P4mm BaTiO3(210) on Fm-3m ScSb(100); ML-r²SCAN+rVV10 (remark: this method failed a lab check); ideal work of separation: 1.27 J/m^2
thallium indium disulfide (0001)/trinickel silicide (111) junction; ML-r²SCAN+rVV10 (remark: this method failed a lab check); ideal work of separation: 0.91 J/m^2
lithium(110)/Ti3O(0001) junction; ML-r²SCAN+rVV10 (remark: this method failed a lab check); ideal work of separation: 2.10 J/m^2
LaZn(100)/CdZnTe2(100) [zincblende (110)] junction; ML-r²SCAN+rVV10 (remark: this method failed a lab check); ideal work of separation: 1.58 J/m^2
strontium fluoride (110)/dysprosium oxide (110) junction; ML-r²SCAN+rVV10 (remark: this method failed a lab check); ideal work of separation: 1.69 J/m^2
dinickel silicide (001)/barium carbonate (001) junction; ML-r²SCAN+rVV10 (remark: this method failed a lab check); ideal work of separation: 0.80 J/m^2
strontium pyrotantalate (010)/RbAgO(110) junction; ML-r²SCAN+rVV10 (remark: this method failed a lab check); ideal work of separation: 0.63 J/m^2
trinickel phosphide (100)/holmium oxide (100) junction; ML-r²SCAN+rVV10 (remark: this method failed a lab check); ideal work of separation: 1.60 J/m^2
lead(110)/strontium fluoride (110) junction, lattice match 4; ML-r²SCAN+rVV10 (remark: this method failed a lab check); ideal work of separation: 0.34 J/m^2
nickel germanide (001)/ZrGeTe4(010) junction; ML-r²SCAN+rVV10 (remark: this method failed a lab check); ideal work of separation: 0.70 J/m^2
P63mc Ru7B3(11-20) on R-3c AlF3(11-20); ML-r²SCAN+rVV10 (remark: this method failed a lab check); ideal work of separation: 0.75 J/m^2
zirconium monosulfide (001)/boron phosphide (111)B junction; ML-r²SCAN+rVV10 (remark: this method failed a lab check); ideal work of separation: 1.28 J/m^2
rhombohedral molybdenum disulfide (0001)/cesium hexafluorogermanate (111) junction; ML-r²SCAN+rVV10 (remark: this method failed a lab check); ideal work of separation: 0.21 J/m^2
P21/c MoO2(100) on Pnna GeAsSe(001); ML-r²SCAN+rVV10 (remark: this method failed a lab check); ideal work of separation: 0.44 J/m^2
potassium chloride (110)/barium orthovanadate (01-12) junction; ML-r²SCAN+rVV10 (remark: this method failed a lab check); ideal work of separation: 0.60 J/m^2
lithium iodide (110)/hafnium(10-11) junction, lattice match 4; ML-r²SCAN+rVV10 (remark: this method failed a lab check); ideal work of separation: 1.18 J/m^2
InSbS3(001)/LaCuO2(01-12) junction; ML-r²SCAN+rVV10 (remark: this method failed a lab check); ideal work of separation: 0.49 J/m^2
cadmium cyanamide (01-12)/Ca3VN3(100) junction; ML-r²SCAN+rVV10 (remark: this method failed a lab check); ideal work of separation: 1.04 J/m^2
nickel antimonide (10-10)/Ba2ZnSb2(010) junction; ML-r²SCAN+rVV10 (remark: this method failed a lab check); ideal work of separation: 0.78 J/m^2
BaPdS2(010)/cobalt(II) fluoride (110) junction; ML-r²SCAN+rVV10 (remark: this method failed a lab check); ideal work of separation: 0.68 J/m^2
vanadium aluminum carbide (0001)/silicon triboride (100) junction; ML-r²SCAN+rVV10 (remark: this method failed a lab check); ideal work of separation: 4.42 J/m^2
P63/mmc AuSn(10-10) on Pm-3m BaSnO3(110), fit 2; ML-r²SCAN+rVV10 (remark: this method failed a lab check); ideal work of separation: 1.11 J/m^2
strontium orthovanadate (01-15)/boron phosphide (110) junction, lattice match 2; ML-r²SCAN+rVV10 (remark: this method failed a lab check); ideal work of separation: 1.28 J/m^2
indium nitride (10-10)/copper(111) junction; ML-r²SCAN+rVV10 (remark: this method failed a lab check); ideal work of separation: 2.26 J/m^2
orthorhombic perovskite barium titanate (100)/zirconium(0001) junction; ML-r²SCAN+rVV10 (remark: this method failed a lab check); ideal work of separation: 3.18 J/m^2
Cmc21 BaMgF4(010) on Fm-3m Rb2Te(110); ML-r²SCAN+rVV10 (remark: this method failed a lab check); ideal work of separation: 0.44 J/m^2
lanthanum borate (101)/KYS2(0001) junction; ML-r²SCAN+rVV10 (remark: this method failed a lab check); ideal work of separation: 0.76 J/m^2
ruthenium dioxide (110)/lanthanum monosulfide (100) junction; ML-r²SCAN+rVV10 (remark: this method failed a lab check); ideal work of separation: 3.16 J/m^2
sodium fluoride (100)/lanthanum stannate (100) junction; ML-r²SCAN+rVV10 (remark: this method failed a lab check); ideal work of separation: 0.69 J/m^2
titanium nitride (100)/rhombohedral copper aluminum oxide (01-12) junction; ML-r²SCAN+rVV10 (remark: this method failed a lab check); ideal work of separation: 1.22 J/m^2
titanium diantimonide (101)/SrAu2O4(100) junction; ML-r²SCAN+rVV10 (remark: this method failed a lab check); ideal work of separation: 3.66 J/m^2
copper(II) sulfide (0001)/xenon(111) junction; ML-r²SCAN+rVV10 (remark: this method failed a lab check); ideal work of separation: 0.22 J/m^2